Surrogate-model predictions

Crystal; Symmetry; Case; Theory; Result
4H-SiC; -; Ni on the C sublattice immediately neighbouring interstitial O; surrogate HSE06; binding energy for E_F pinned at mid-gap 1.59 eV
wurtzite GaN; P63mc; Cl substituting for N in the first coordination shell of one W atom in place of a host Ga atom; surrogate HSE06; binding energy of the +4 complex -1.8 eV
monoclinic ZrO2; -; nearest-neighbor pair of interstitial O and a Ni atom at an interstitial site; ML-predicted HSE06; binding energy for all-neutral constituents 1.88 eV
zinc-blende GaAs; -; nearest-neighbor pair of interstitial Mn and P replacing a Ga atom; surrogate HSE06; E_B (neutral) 0.81 eV
α-Al2O3; -; Ga-on-Al substitution paired with La at a site normally held by Al at nearest-neighbour distance; ML-predicted HSE06; binding energy for all-neutral constituents 0.1 eV
polar orthorhombic HfO2; -; Si substituting for O adjacent to the Co_i defect; ML-predicted HSE06; complex binding energy for total charge -2 0.89 eV
silicon; -; nearest-neighbour pair of K at an interstitial site and Pt at a site normally held by Si; ML-HSE06; charge-neutral pair binding energy 0.92 eV
β-Ga2O3; -; C on O's site next to interstitial O; ML-estimated HSE06; binding energy (positive if they attract) (Fermi level at the host's own trapped hole's level) 1.03 eV
alpha-quartz SiO2; P3221; substitutional Sn on the Si sublattice next to a Sr_Si substitution; ML-predicted HSE06; binding energy (positive if they attract) (Sn_Si(0) + Sr_Si(+2) → Sn_Si–Sr_Si(+2)) 0.53 eV
2H-WSe2; -; F interstitial and an interstitial C atom on neighbouring sites; surrogate HSE06; binding energy of the complex formed via C_i(+1) + F_i(-1) → C_i–F_i(0) 0.86 eV
zinc-blende CdTe; F-43m; substitutional Br on the Te site adjacent to one Br atom in place of a host Te atom; ML-HSE06; binding energy (positive if they attract) (Br_Te(+1) + Br_Te(+1) → Br_Te–Br_Te(+2)) -0.14 eV
ceria (CeO2); Fm-3m; C atom at an interstitial site paired with a Li interstitial; surrogate HSE06; binding energy (attraction positive) for C_i(+4) + Li_i(+1) → C_i–Li_i(+5) -0.11 eV